Rough figures, taken from calculations and perturbed at random

Task: estimate the approximate HSE06 result for Mg at the Hf position adjacent to Sr at the Hf position in o-hafnium oxide (Pca21) (remark: the host may rearrange around Mg_Hf–Sr_Hf(0); the host may rearrange around Mg_Hf(0)).
Answer: binding energy (positive if they attract) (between neutral defects) 2.32 eV

Task: estimate the approximate HSE06 result for F on S's site next to N on S's site in 2H-MoS2 (P63/mmc).
Answer: binding energy (positive if they attract) (F_S(+1) + N_S(-1) → F_S–N_S(0)) 1.28 eV